All results below come from a machine-learned surrogate that estimates what the named method would give; none is a calculation or measurement. Some random noise has been added.

System: a single Na interstitial attached to the vacancy-centred P2V cluster in germanium; functional: ML-HSE06; trap binding energy (last interstitial only, all species neutral, positive if trapped): 1.82 eV.
ML-HSE06 | Mg on Ge's site next to interstitial Pd in zinc-blende SiGe (F-43m, an ordered alloy) | complex binding energy for neutral pair from neutral constituents (positive means attraction) | about 2.2 eV
The binding energy (positive if they attract) (between neutral defects) that ML-HSE06 assigns to a pair made of a chromium interstitial and a vanadium interstitial in Si is about 0.9 eV.
Within ML-HSE06, the complex binding energy (> 0 is attractive) for neutral defects for a defect pair of substitutional Co and substitutional Mn (CoGe–MnGe) in diamond-cubic Ge comes to 1.2 eV.
Here the interstitial detachment energy (cost of moving the added interstitial far from the cluster, all species neutral) for one Hf atom in an interstitial position attached to the dopant-decorated vacancy CV in diamond-cubic Ge (Fd-3m) is given by ML-HSE06 as 4.7 eV.
